Approximate values from a learned model for real and hypothetical materials (not calculations)

With ML-r2SCAN, we obtain for the dilute limit of Mn doping in cubic aluminum (Al) (space group Fm-3m, no. 225) a heat of solution with respect to the pure elemental solute of -0.61 eV.
With an ML model of a dielectric-dependent hybrid with spin–orbit coupling, we obtain for the AgTaO3–Ba0.5Pb0.5ZrO3 heterointerface, strained to KTaO3 (001) (remark: this method failed a lab check) a CBO (Ba0.5Pb0.5ZrO3 relative to AgTaO3) of 0.91 eV.
Calculations on the Cd(0001)/MgO(001) (rock salt structure) interface with ML-r2SCAN+rVV10 (remark: this method failed a lab check) yield a separation work of 0.50 J/m^2.
With ML-r2SCAN with HSE06's shift, we obtain for amorphous Ga-Sc-O (cation ratio Ga:Sc = 62:38) (remark: a learned potential made the glass; this method failed a lab check) a predicted band gap energy by the Tauc method of 4.40 eV.